Predictions of a model fitted to DFT for materials that may not exist.

ML-r2SCAN gives the Ca-Mg-In compound Ca₃Mg₂In₂ (space group Immm, no. 71) a lowest plasma frequency ωp of 2.51 eV.

ML-r2SCAN+rVV10 gives Y₈Te₃CSeS₃ (space group P4mm, no. 99) a perceptual lightness L* of 59.8.

ML-r2SCAN+rVV10 gives spinel MgIn₂S₄(100)/cubic Si(100), lattice match 2 a shortest film–substrate distance of 2.14 Å.

ML-r2SCAN+rVV10 shifted to the HSE06 gap gives C₆H₂₄F₆N₂O₂Ge (space group C2/m, no. 12) a long-wavelength Δn of 0.0098.